Estimates, from a fitted model

# ML-estimated Debye temperature [K]; ML-estimated formation energy [eV per atom]; ML-estimated temperature of fusion [K]; ML-estimated thermal conductivity κ [W/m·K]; ML-estimated bulk modulus [GPa]
Mg0.99In0.01: 390, -0.02, 876, 120, 35
NdNiAl$_{4}$: 420, -0.57, 1421, 26.2, 90
Ni$_{0.8}$Co$_{0.2}$: 460, -0.03, 1659, 124, 190
GaIn$_{0.01}$Al$_{0.99}$S$_{3}$: 330, -1.20, 1296, 2.02, 44
Pb$_{0.4}$Sn$_{0.6}$Se$_{0.2}$Te$_{0.8}$: 190, -0.35, 1054, 1.02, 42
La$_{3}$Pb$_{6}$Pd$_{20}$ (space group Fm$\bar{3}$m, cubic): 200, -0.53, 1432, 19.5, 110
Pt₂Si₂Tb: 250, -1.09, 1978, 21.2, 170
Mg4Si7Ta6: 400, -0.40, 2040, 16.2, 150
CaGa$_{4}$Ru: 320, -0.44, 1223, 13.0, 80
Ni$_{0.22}$Ru$_{0.78}$: 490, 0.04, 2057, 58, 280
Cs2SiS1.2Se2.8: 130, -1.12, 849, 0.58, 14
ErMo$_{2}$Ga$_{4}$: 370, -0.40, 1658, 17.7, 130
La4RhCd: 160, -0.44, 1006, 0.67, 47
ordered Hf$_{0.75}$Zr$_{0.25}$S$_{2}$: 240, -1.76, 1689, 4.79, 39
Re2S8O4: 190, -0.56, 576, 3.96, 16
Ca$_{2}$ZnO$_{3}$: 520, -2.78, 1937, 3.93, 110
Zr$_{2}$Ni$_{0.71}$Fe$_{0.29}$: 230, -0.31, 1307, 8.1, 100
Ba6LiGdW4O20: 320, -2.95, 1770, 1.54, 90
Sb0.79Bi0.9775As0.1725S3.06 (space group Pnma): 200, -0.29, 900, 0.64, 34
Sn$_{0.22}$Pb$_{0.78}$Se: 180, -0.48, 1263, 1.30, 51
OMn2Ge: 360, -0.91, 1301, 5.8, 80
B$_{2.67}$Mo$_{5}$P$_{0.33}$: 540, -0.39, 2486, 25.0, 300
SiMnRh: 400, -0.64, 1615, 10.5, 150
Ca$_{2}$Mn$_{3}$As$_{2}$O$_{2}$: 300, -1.62, 1561, 2.89, 67
HoNd$_{2}$ (space group Cmce, orthorhombic): 170, -0.06, 1300, 9.2, 36
Si$_{2}$TmRu$_{2}$: 350, -0.88, 2232, 28.9, 160
Ca$_{0.7}$Nd$_{0.3}$Ge$_{3}$: 300, -0.43, 1096, 10.9, 64
Bi$_{2}$Hg: 100, 0.01, 459, 8.8, 36
NbSiNi$_{2}$: 300, -0.56, 1732, 10.0, 200
BaP9Ru2 (space group C2/c): 460, -0.61, 1551, 6.4, 110
Na3Fe2NdS6 (space group C2/m): 270, -1.30, 1215, 1.43, 43
Pt$_{0.3}$Cu$_{0.7}$Br: 150, -0.50, 734, 0.90, 36